{"formula": "WS2(0001) (P6_3/mmc) contacted by Zr(0001) (P6_3/mmc), lattice match 2", "xc": "ML-r²SCAN+rVV10 with HSE06 band edges", "remark": "this method failed a lab check", "electron barrier [eV]": 0.68}